Neural-network predictions for materials that may not exist:

Within ML-r2SCAN+rVV10 and r2SCAN, GaAl5Te9 (Cm, No. 8) is found to have an effective LO phonon energy ħω_LO of 26 meV.

K2Cd3Te4 (C2/c, No. 15) was studied in ML-r2SCAN+rVV10 and r2SCAN, where its effective LO phonon energy ħω_LO equals 16 meV.

AgAlAs2S6 (C2, No. 5) was studied in ML-r2SCAN+rVV10 and r2SCAN, where its effective LO phonon energy ħω_LO equals 29 meV.

Within ML-r2SCAN+rVV10 and r2SCAN, PbGeS3 (C2/m, No. 12) is found to have an effective LO phonon energy ħω_LO of 19 meV.

Ca12H2C5S7O9 (Pmn2_1, No. 31) was studied in ML-r2SCAN+rVV10 and r2SCAN, where its effective LO phonon energy ħω_LO equals 46 meV.

BaIr4S8 (C2/m, No. 12) was studied in ML-r²SCAN, where its effective LO phonon energy ħω_LO equals 17 meV.

Sr7Ti(BO3)6 (R-3, No. 148) was studied in ML-r²SCAN, where its effective LO phonon energy ħω_LO equals 53 meV.

Mg2BN2Cl (C2/c, No. 15) was studied in ML-r²SCAN, where its effective LO phonon energy ħω_LO equals 50 meV.

Within ML-r²SCAN, RaHfO3 (P2_1/m, No. 11) is found to have an effective LO phonon energy ħω_LO of 48 meV.

Within ML-r²SCAN, YAgOS (P4/nmm, No. 129) is found to have an effective LO phonon energy ħω_LO of 37 meV.

Al2GeI4O15 (P-1, No. 2) was studied in ML-r²SCAN, where its effective LO phonon energy ħω_LO equals 64 meV.

Within ML-r2SCAN+rVV10 and r2SCAN, Cs2YbCl4 (I4/mmm, No. 139) is found to have an effective LO phonon energy ħω_LO of 15 meV.

TlLa2NpO8 (P2/m, No. 10) was studied in ML-r²SCAN, where its effective LO phonon energy ħω_LO equals 51 meV.

B2S3 (Cc, No. 9) was studied in ML-r²SCAN, where its effective LO phonon energy ħω_LO equals 83 meV.

Within ML-r²SCAN, RbSmS2 (R-3m, No. 166) is found to have an effective LO phonon energy ħω_LO of 34 meV.

Within ML-r²SCAN, BaMg2O3 (R-3m, No. 166) is found to have an effective LO phonon energy ħω_LO of 59 meV.

Within ML-r²SCAN, ScBiO3 (R3m) is found to have an effective LO phonon energy ħω_LO of 62 meV.

Within ML-r²SCAN, NaBiO2 (C2/c) is found to have an effective LO phonon energy ħω_LO of 51 meV.

Sm2Zr2O5S2 (P1, No. 1) was studied in ML-r²SCAN, where its effective LO phonon energy ħω_LO equals 62 meV.

ordered Li3Ta0.5Nb0.5S4 (P-4m2, No. 115) was studied in ML-r2SCAN+rVV10 and r2SCAN, where its effective LO phonon energy ħω_LO equals 53 meV.

Within ML-r²SCAN, Ca2Nb2O7 (C2/m, No. 12) is found to have an effective LO phonon energy ħω_LO of 69 meV.

Within ML-r2SCAN+rVV10 and r2SCAN, ordered In0.875Ga0.125Sb (F-43m, No. 216) is found to have an effective LO phonon energy ħω_LO of 23 meV.

Within ML-r²SCAN, gamma-BaP2O6 is found to have an effective LO phonon energy ħω_LO of 45 meV.

CsTl2ZnBr5 (I4/mcm, No. 140) was studied in ML-r2SCAN+rVV10 and r2SCAN, where its effective LO phonon energy ħω_LO equals 13 meV.